# Machine-learning estimates (not first-principles results)

Calculations on the (10-1) surface of triclinic La4MnOSe6 in P-1, #2 (from the bulk band edges) with ML-DFT (r2SCAN) yield an ionization potential (IP) of 5.12 eV.
With ML-DFT (r2SCAN), we obtain for the (101) surface of Cs4Sb2O5 in Pnna an ionization potential (IP) of 3.26 eV.
With ML-r2SCAN+rVV10 with HSE06 band edges, we obtain for a P monovacancy in monoclinic ZnSnSbP in Cc, #9 (in the growth that favours it most) (remark: further charges may be stable) a defect formation enthalpy with the Fermi energy at midgap of 1.27 eV.
Calculations on the (101) surface of orthorhombic Sc2SnO5 in Pnnm, #58 with ML-DFT (r2SCAN) yield an ionization potential (IP) of 6.65 eV.
Calculations on Sr2Ti2O5 in Imma with ML-DFT (PBEsol) yield a rigidity modulus of 76 GPa.
With ML-DFT (r2SCAN), we obtain for YPd3 on AlN(0001) an interfacial energy γ of 1.69 J/m^2.
Calculations on migration of the O vacancy in orthorhombic Hf3C3O8 in Cmme, #67 (path: the easiest) with ML-r2SCAN+rVV10 on a learned potential's paths yield a migration energy barrier of 1.02 eV.
With ML-DFT (r2SCAN), we obtain for a-SiO2 with a Ni3Sn overlayer (remark: a learned potential made the glass) an unrelaxed work of adhesion of 0.16 J/m^2.
With ML-DFT (r2SCAN), we obtain for tetragonal AuGaS2 in I-42d, #122 an enthalpy of formation of -0.45 eV atom⁻¹.
With ML-DFT (r2SCAN), we obtain for orthorhombic SrZnS2 in Pnma, #62 (remark: without LO-TO splitting) a highest Γ-point phonon frequency of 374 1/cm.
With ML-r2SCAN+rVV10 with HSE06 band edges, we obtain for TiSi2-type RuAl2(111) on an orthorhombic Sb2S3(100) substrate a band offset VBM(RuAl2) − VBM(Sb2S3) of 1.47 eV.
With ML-r2SCAN+U, we obtain for the (11-1) surface of MnZn(BO3)2 in P-1 a surface energy of 0.90 J/m^2.
Calculations on monolayer ZrS2 on Ir(110) with ML-r2SCAN+rVV10 with HSE06 band edges (remark: this method failed a lab check) yield an n-type Schottky barrier of 0.69 eV.
With ML-DFT (r2SCAN), we obtain for tetragonal K3TcH8 in I-42m, #121 a conduction-band effective mass of 1.48 m0.
With ML-DFT (r2SCAN), we obtain for tetragonal PbHf3Ir4Sb4 in I-42m, #121 a conduction-band effective mass of 0.243 m0.
Calculations on Ca2Rh6In3 in P-62m with ML-DFT (r2SCAN) yield an enthalpy of formation of -0.37 eV atom⁻¹.